Crystal & Symmetry & Functional & Estimated band gap [eV] \\
\hline
Y8Mn6Ru12C3Se4N4 & Cm & ML-HSE & 0.0 \\
BaTa2In2PbO10 & R3 & ML-HSE & 4.4 \\
magnesium orthostannate & C2/m & ML-DD-RSH-CAM with spin-orbit coupling & 6.2 \\
strontium phosphinate & C2/c & ML-QSGW & 10.2 \\
Mg15Ti6Co3O28 & Fd-3m & ML-HSE & 1.4 \\
N2SSe2 & Cc & ML-HSE & 2.1 \\
Fr2RbFe4F15 & C2/m & ML-HSE & 4.8 \\
NbON & C2/m & ML-GW (G₀W₀@r2SCAN) & 2.9 \\